Predictions of a model fitted to DFT (not calculations).

With ML-r²SCAN, we obtain for Fe3Ir8Ge (P-62m) a G of 121 GPa.

With ML-HSE06 + spin-orbit coupling, we obtain for the Ga$_{0.5}$Al$_{0.5}$Sb/In$_{0.1875}$Al$_{0.8125}$As$_{0.5625}$Sb$_{0.4375}$ heterojunction (substrate: GaSb(110)) (remark: this method failed a lab check) a valence band offset (Al$_{0.5}$Ga$_{0.5}$Sb relative to In$_{0.1875}$Al$_{0.8125}$As$_{0.5625}$Sb$_{0.4375}$) of 0.4 eV.

Calculations on Ca$_{3}$MgSb$_{2}$N$_{6}$ (C2/m, No. 12) with ML-r²SCAN+rVV10 yield an estimated band gap of 2.3 eV.

Calculations on a neutral S vacancy in BiTaS (P213) (S-rich) with ML-r²SCAN yield a formation enthalpy of 3.2 eV.

With ML-r²SCAN, we obtain for largely disordered CuNb on amorphous ZrO2 with 7 O/nm² between them (remark: a learned potential made the glass; this method failed a lab check) an effective work function of 4.2 eV.

Calculations on Pr$_{3}$Nd$_{2}$Ga$_{9}$Sn$_{6}$ (P312, No. 149) with ML-r²SCAN, quasi-harmonic to first order yield a mean linear thermal expansion coefficient at 300 K from r2SCAN of 15 10⁻⁶/K.

Calculations on amorphous boron-nitrogen-hydrogen (64 at.% B, 7 at.% N and 29 at.% H, 1.175 g/cm3) with ML-r²SCAN+rVV10 (remark: a learned potential made the glass) yield a formation energy per atom (E$_{form}$) of -0.1 eV per atom.

With ML-r²SCAN, we obtain for Ho1 Ni2 Si1 (No. 194) a G of 63 GPa.